Surrogate-model predictions

compound	functional	remark	result
Fm-3m rhodium(100)/P6_3/mmc Ta4AlC3(0001)	estimated r2SCAN+rVV10	-	separation work 6.45 J m⁻²
Pnma diniobium carbide (100)/P6_3/mmc BaAgSb(10-12)	estimated r2SCAN+rVV10	this method failed a lab check: work of separation	separation work 1.96 J m⁻²
Pm-3m ScRh3(111)/I4/mmm Ba4Sb2O(101)	estimated r2SCAN+rVV10	this method failed a lab check: work of separation	separation work 1.6 J m⁻²
Pm-3m YAg(110)/Immm V3B4(001)	estimated r2SCAN+rVV10	-	separation work 3.31 J m⁻²
P6_3/mmc strontium(10-11)/P6_3/mmc BaAgP(0001)	estimated r2SCAN+rVV10	this method failed a lab check: work of separation	separation work 0.95 J m⁻²
I4/mcm dizirconium silicide (101)/Fm-3m calcium fluoride (110)	estimated r2SCAN+rVV10	this method failed a lab check: work of separation	separation work 1 J m⁻²
Pnma Ru2Si(001)/I4/mmm Ba4Sb2O(001)	estimated r2SCAN+rVV10	this method failed a lab check: work of separation	separation work 1.6 J m⁻²
P-62m sodium peroxide (0001)/P6_3mc aluminum nitride (0001)A	estimated r2SCAN+rVV10	-	separation work 1.73 J m⁻²
R3m NiS(11-20) on P6/mmm ZrB2(11-20)	estimated r2SCAN+rVV10	-	separation work 2.81 J m⁻²
I4/mmm TiGa3(112)/P4/nmm indium bismuthide (102)	estimated r2SCAN+rVV10	-	separation work 1.13 J m⁻²
Fm-3m calcium oxide (100)/P2_1/c germanium disulfide (001)	estimated r2SCAN+rVV10	-	separation work 0.43 J m⁻²
C2/m Ni3Sn4(001)/Fdd2 Ba3P4(110)	estimated r2SCAN+rVV10	this method failed a lab check: work of separation	separation work 1.07 J m⁻²
P6_3/mmc beryllium(0001)/I4/mcm copper dialuminide (101)	estimated r2SCAN+rVV10	-	separation work 2.49 J m⁻²
I4/m Ti5Se4(100)/Fm-3m rubidium selenide (110)	estimated r2SCAN+rVV10	this method failed a lab check: work of separation	separation work 0.56 J m⁻²
Pm-3n Nb3Pt(110)/Ia-3 holmium oxide (110)	estimated r2SCAN+rVV10	this method failed a lab check: work of separation	separation work 2.54 J m⁻²
Fm-3m silver(110)/Fm-3m cesium hexafluorogermanate (110)	estimated r2SCAN+rVV10	this method failed a lab check: work of separation	separation work 0.33 J m⁻²
I4/mmm diplatinum silicide (100)/C2/c Ba2ZnO3(001)	estimated r2SCAN+rVV10	this method failed a lab check: work of separation	separation work 1.52 J m⁻²
Fm-3m lithium chloride (100)/I4/mmm tin(IV) fluoride (001)	estimated r2SCAN+rVV10	-	separation work 0.15 J m⁻²
Fm-3m tantalum nitride (100)/I4/mmm Ca4As2O(001)	estimated r2SCAN+rVV10	this method failed a lab check: work of separation	separation work 1.17 J m⁻²
I4_1/amd tin(100)/Pm-3m Ti3AlC(110)	estimated r2SCAN+rVV10	-	separation work 3.33 J m⁻²
fluorite-structured ceria(110)/nickel monoaluminide (110) interface	estimated r2SCAN+rVV10	this method failed a lab check: a work of adhesion's change between two substrates	ideal work of separation (W_sep) 1.54 J m⁻²
P6_3/mmc niobium diselenide (0001)/R-3m NaTmS2(10-14)	estimated r2SCAN+rVV10	this method failed a lab check: work of separation	separation work 0.38 J m⁻²
P4mm BaTiO3(110) on Cmcm AgCuS(110)	estimated r2SCAN+rVV10	-	separation work 0.68 J m⁻²
Fm-3m zirconium nitride (100)/Pmc2_1 ScAlN2(110) [wurtzite (10-10)]	estimated r2SCAN+rVV10	this method failed a lab check: work of separation	separation work 1.67 J m⁻²
Fm-3m vanadium nitride (100)/Cmcm barium zinc oxysulfide (010)	estimated r2SCAN+rVV10	this method failed a lab check: work of separation	separation work 0.52 J m⁻²
I4/mmm In(101) on Im-3m K(110)	estimated r2SCAN+rVV10	-	separation work 0.77 J m⁻²
P3_121 gallium arsenate (01-12)/R-3c gallium fluoride (10-14)	estimated r2SCAN+rVV10	-	separation work 1.16 J m⁻²
Fm-3m sodium chloride (110)/Pnna tin tungstate (010)	estimated r2SCAN+rVV10	-	separation work 0.26 J m⁻²
Fm-3m copper(111)/Amm2 barium titanate (010)	estimated r2SCAN+rVV10	this method failed a lab check: work of separation	separation work 1 J m⁻²
Pm-3n Cr3Si(110) on R-3m KLaS2(10-14)	estimated r2SCAN+rVV10	this method failed a lab check: work of separation	separation work 1.68 J m⁻²
Pm-3m TiTc(110) on P-62m Pd2Si(11-21)	estimated r2SCAN+rVV10	-	separation work 4.1 J m⁻²
I4mm PZT 50/50 (110) [perovskite (100)]/Fm-3m lithium chloride (100)	estimated r2SCAN+rVV10	-	separation work 0.64 J m⁻²